Estimates, from a fitted model

ML-estimated temperature of fusion [K]
vanadium iron phosphide (VFeP) | 1816
Ca0.78Sr0.22F2 | 1538
Zn2GeS4 | 1314
tantalum niobium arsenide (Ta0.8464Nb0.0736As) | 2199
aluminum monobromide (AlBr) | 698
GdIn2 | 1497
ytterbium barium oxide (Yb2BaO4) | 2384
Zr2Pb intermetallic | 1900
NbAl2 intermetallic | 1995